compound & space group & case & functional & remark & transition level above valence band (0/-1) [eV] \\
\hline
NaCa2Si3Se8(SeH) & P-1 & Si vacancy & ML-r²SCAN with HSE06 band edges & further charges may be stable & 1.59 \\